ML-r2SCAN+rVV10 with HSE06 band edges gives the hexagonal V2AlC(0001)/orthorhombic Sr2Ge(001) interface (remark: this method failed a lab check) an n-type barrier height of 0.4 eV.

ML-r2SCAN+rVV10 with HSE06 band edges predicts that Fm-3m LaBi(100) on Pm-3m SrZrO3(100), fit 4 (remark: this method failed a lab check) has an n-type barrier height of 1.0 eV.

ML-r2SCAN+rVV10 with HSE06 band edges gives Pbam Ru5Si3(100) on Fm-3m CaO(100) (remark: this method failed a lab check) an n-type barrier height of 2.2 eV.

ML-r2SCAN+rVV10 with HSE06 band edges gives the hexagonal ZrB2(10-11)/orthorhombic ScAlO3(100) interface (remark: this method failed a lab check) an n-type barrier height of 2.2 eV.